Calculated results with some random noise added

Compound, Space group, System, Method, Remark, Result
4H-SiC, P63mc, single C vacancy directly beside the C vacancy, approximate HSE06, -, binding energy (positive if they attract) (between neutral defects) 1.45 eV
monoclinic HfO2, -, Ba_Hf-C_O complex, approximate HSE06, the host may rearrange around Ba_Hf(0), neutral-state association energy 5.86 eV